A fitted model's guesses for possibly hypothetical materials (not simulated directly)

Formula & Functional & Remark & Energy of formation per atom [eV atom⁻¹] \\
\hline
a-Ge5Si46Se49 (at.%) & ML-r2SCAN+D3 & a learned potential made the glass & -0.26 \\
a-Ge42Si15Te23Se20 (at.%) & ML-r2SCAN+D3 & a learned potential made the glass & 0.01 \\
a-Si0.77Sc0.2Al0.03O1.72N0.11 & ML-r2SCAN meta-GGA & a learned potential made the glass & -2.91 \\
a-(SiO2)0.451(La2O3)0.22(SrO)0.329 & ML-r2SCAN meta-GGA & a learned potential made the glass & -3.36 \\
a-(SiO2)0.693(Sc2O3)0.196(Ta2O5)0.111 & ML-r2SCAN meta-GGA & a learned potential made the glass & -3.12 \\
amorphous Si79Ti21 oxide & ML-r2SCAN meta-GGA & a learned potential made the glass & -2.94 \\
a-Ga37Ge7Se45S11 (at.%) & ML-r2SCAN+D3 & a learned potential made the glass & -0.57 \\
a-Ge26Si17Sb7Te12Se38 (at.%) & ML-r2SCAN+D3 & a learned potential made the glass & -0.10 \\
amorphous Si94Ga6 oxynitride with 6% N & ML-r2SCAN meta-GGA & a learned potential made the glass & -2.75 \\
a-Ge67Si25Sb8 (at.%) & ML-r2SCAN+D3 & a learned potential made the glass & -0.18 \\
a-Se60As40 & ML-r2SCAN+D3 & a learned potential made the glass & -0.02 \\
non-crystalline germanium aluminum oxynitride (Al/(Ge+Al) = 0.19, N/(N+O) = 0.19) & ML-r2SCAN meta-GGA & a learned potential made the glass & -1.95 \\
amorphous Se52Y48 oxide & ML-r2SCAN meta-GGA & a learned potential made the glass & -2.48 \\
a-(SiO2)0.59(SrO)0.41 & ML-r2SCAN meta-GGA & a learned potential made the glass & -3.11 \\
a-Si0.77Y0.15Sc0.08O1.147N0.492 & ML-r2SCAN meta-GGA & a learned potential made the glass & -2.47 \\
a-(Y2O3)0.418(SiO2)0.582 & ML-r2SCAN meta-GGA & a learned potential made the glass & -3.45 \\
a-(Al2O3)0.345(La2O3)0.336(SiO2)0.319 & ML-r2SCAN meta-GGA & a learned potential made the glass & -3.37 \\
a-Si0.64Sr0.23Y0.13O0.925N0.52 & ML-r2SCAN meta-GGA & a learned potential made the glass & -2.44 \\
a-Sr0.75Si0.15Sc0.1O0.703N0.331 & ML-r2SCAN meta-GGA & a learned potential made the glass & -2.25 \\
a-(Ta2O5)0.326(SiO2)0.569(Y2O3)0.062(TiO2)0.042 & ML-r2SCAN meta-GGA & a learned potential made the glass & -3.01 \\
a-Mn8Ge11Se12S69 (at.%) & ML-r2SCAN+D3 & a learned potential made the glass & -0.14 \\
a-(SiO2)0.75(Al2O3)0.163(Ta2O5)0.088 & ML-r2SCAN meta-GGA & a learned potential made the glass & -2.95 \\
amorphous Al68Sc32 oxynitride with 14% N & ML-r2SCAN meta-GGA & a learned potential made the glass & -2.98 \\
a-(La2O3)0.331(Ta2O5)0.208(SiO2)0.338(TiO2)0.123 & ML-r2SCAN meta-GGA & a learned potential made the glass & -3.32 \\
amorphous As21Ge7Si10Se36Te26 & ML-r2SCAN+D3 & a learned potential made the glass & -0.08 \\
a-(MgO)0.514(SiO2)0.369(Al2O3)0.117 & ML-r2SCAN meta-GGA & a learned potential made the glass & -2.97 \\
a-Ga0.57Y0.23Al0.2O1.186N0.209 & ML-r2SCAN meta-GGA & a learned potential made the glass & -2.49 \\
amorphous Ge16Ga10Te56Se18 & ML-r2SCAN+D3 & a learned potential made the glass & -0.09 \\
amorphous La51Se36Ti13 oxide & ML-r2SCAN meta-GGA & a learned potential made the glass & -2.76 \\
a-(SiO2)0.704(Al2O3)0.117(MgO)0.179 & ML-r2SCAN meta-GGA & a learned potential made the glass & -2.95 \\
amorphous Si60Ta21Al19 oxide & ML-r2SCAN meta-GGA & a learned potential made the glass & -2.94 \\
a-(SiO2)0.684(Al2O3)0.191(Y2O3)0.125 & ML-r2SCAN meta-GGA & a learned potential made the glass & -3.14 \\